Values estimated by a neural network for possibly hypothetical materials.

According to ML-r2SCAN meta-GGA, a (110)-oriented wurtz-stannite Li₂CdSiS₄ surface (from the bulk band edges) has a VBM depth below vacuum of 6.10 eV.

At the ML-HSE06 hybrid DFT level, rhombohedral NaLiTl₂O₄ (space group R-3m) shows an optical dielectric constant of 4.61.